A fitted model's guesses for materials that may not exist (not calculations)

Compound  Space group  Functional  Resistivity × MFP along the best axis [×10⁻¹⁶ Ω m²]
CaMnZr2N4  Cmcm, no. 63  ML-DFT (r2SCAN)  42.4
Y6MnNiAg10Pd4  P4/nmm, no. 129  ML-DFT (r2SCAN)  15.8
LiPt3Cu  R3c, no. 161  ML-DFT (r2SCAN)  7.6
Sr3MgIn3  C2/m, no. 12  ML-DFT (r2SCAN)  17.0
Nd3Al3VNiSn2Mo  P3m1  ML-DFT (r2SCAN)  33.5
ZrSnSe  P4/nmm, no. 129  ML-DFT (r2SCAN)  25.5
BaMg2Sc4Cu2Au2  P-1, no. 2  ML-DFT (r2SCAN)  16.6
CaCu3Sn  Cmcm, no. 63  ML-DFT (r2SCAN)  12.5
UNb2Mo3  P4/mmm, no. 123  ML-DFT (r2SCAN)  7.4
Ba7Ca2  P-31m, no. 162  ML-DFT (r2SCAN)  56.3
Ta3F2Te6  P4mm, no. 99  ML-DFT (r2SCAN)  23.6
Mg9Sn5  R-3  ML-DFT (r2SCAN)  175
Th2Fe7CoNi4Pt3  R3, no. 146  ML-DFT (r2SCAN)  18.1
LuNi2Ge3  I4/mmm, no. 139  ML-DFT (r2SCAN)  11.3
La2ZnAg2Pd3Rh  P2_1/m, no. 11  ML-DFT (r2SCAN)  18.6
Mn6Bi2S13  Amm2, no. 38  ML-DFT (r2SCAN)  57.4
Mn5Al2Zn10Cu  P-1  ML-DFT (r2SCAN)  15.5
Hf2Sc2CoCuSi4  P3m1, no. 156  ML-DFT (r2SCAN)  26.0
Zr3Sc5B2Pt7Rh5  P-6m2, no. 187  ML-DFT (r2SCAN)  18.3
Sr4PtCu2  P21/m  ML-DFT (r2SCAN)  28.0
Ca2InLuAs  P2_1/m, no. 11  ML-r2SCAN+rVV10  17.9
ScHgAl2  Cmcm  ML-DFT (r2SCAN)  14.5
Nb3AsSe3  P6_3/m, no. 176  ML-DFT (r2SCAN)  26.2
La2RhFe3  Pmm2, no. 25  ML-DFT (r2SCAN)  25.2